About these data: all values are estimated by a machine-learned model of the named method and are neither calculated nor measured. Some random noise has been added.

With exchange and correlation described by surrogate HSE06, the neutral complex binding energy for a defect pair in wurtzite GaN with Pd on the Ga sublattice next to Br on the N sublattice is 2.3 eV.
In surrogate HSE06, the pair binding energy associated with the first-neighbour pair formed by the Zn monovacancy and Se at a site normally held by Te in ZnTe (F-43m) (remark: all defects neutral) is about 0.5 eV.
Going by surrogate HSE06, the defect-pair binding energy for monolayer MoTe2 containing Se at a site normally held by Mo and one Co atom adsorbed on the sheet as nearest neighbours (remark: all defects neutral) should be about 1.7 eV.
The entry for B on a host lattice site at the interface between ZrNi3 (relaxed from COD 1523228) and Si(001) (remark: an idealized interface) records the surrogate r2SCAN minimum segregation energy (interface minus semiconductor interior, at the most favourable site) as -1.42 eV.
Result for O substituting for S with a single O interstitial as its nearest neighbour in zinc-blende ZnS, surrogate HSE06 level, binding energy (drop in energy from two distant neutral defects to one neutral pair): about 1.0 eV.
[surrogate r2SCAN] The interfacial segregation energy for interstitial S at the interface that SiGe(110) forms with YGa2 (remark: an idealized interface) is about -3.2 eV.
With surrogate r2SCAN, the best-site segregation energy (interface minus semiconductor interior) for a substitutional S atom at the Si(111) face beneath a layer of ZrMo2 (remark: an idealized interface) is -2.34 eV.
For the incremental binding energy (separate cluster and interstitial minus the combined complex, all neutral) for the S interstitial attached to a vacancy with three P on neighbouring lattice sites in germanium, the surrogate HSE06 value is about 2.2 eV.
We report the surrogate HSE06 binding energy (energy released when two neutral defects form a neutral pair) for Ge (Fd-3m) containing a single Li atom replacing Ge and Ti on a host lattice site as nearest neighbours as about 1.6 eV.
Checked the surrogate HSE06 pairwise binding energy for the Al adatom next to the F-on-S substitution in monolayer MoS2 (remark: all defects neutral) and got 2.8 eV.
